Predictions of a model fitted to DFT for real and hypothetical materials

ML-r2SCAN run on Ru3TaLa2Ge4 (P3) finished: ε″ (interband, 1 eV) = 28.0